Ca-ended CaZrO$_3$(010) covered by Ag(111) | ML-r2SCAN+rVV10 with HSE06 band edges | Φ$_{Bn}$: 2.54 eV
LiYF$_4$(101) covered by Zn(0001) | ML-r2SCAN+rVV10 with HSE06 band edges | Φ$_{Bn}$: 3.87 eV
corundum-structured In$_2$O$_3$(11−20) covered by Nb(110) | ML-r2SCAN+rVV10 with HSE06 band edges | Φ$_{Bn}$: -0.74 eV
MgF$_2$(110) covered by Ba(110) | ML-r2SCAN+rVV10 with HSE06 band edges | Φ$_{Bn}$: 1.30 eV
InTaO$_4$(−111) covered by Sb(0001) | ML-r2SCAN+rVV10 with HSE06 band edges | Φ$_{Bn}$: 2.08 eV
TiAl(101) on YF3(001) (β-YF3 structure) | ML-r2SCAN+rVV10 with HSE06 band edges | Φ$_{Bn}$: 3.34 eV
SnO(001) covered by W(110) | ML-r2SCAN+rVV10 with HSE06 band edges | Φ$_{Bn}$: -0.08 eV
SrMoO$_4$(112) covered by Ag(111) | ML-r2SCAN+rVV10 with HSE06 band edges | Φ$_{Bn}$: 1.14 eV
Al(111) on Y2SiO5(−111) (X2 oxyorthosilicate structure) | ML-r2SCAN+rVV10 with HSE06 band edges | Φ$_{Bn}$: 2.18 eV
CuPd(110) on MgGa2O4(001) (spinel structure) | ML-r2SCAN+rVV10 with HSE06 band edges | Φ$_{Bn}$: 1.87 eV
Ca(001) on ZrSiO4(100) (zircon structure) | ML-r2SCAN+rVV10 with HSE06 band edges | Φ$_{Bn}$: 1.12 eV
PbWO$_4$(101) covered by In(101) | ML-r2SCAN+rVV10 with HSE06 band edges | Φ$_{Bn}$: 1.56 eV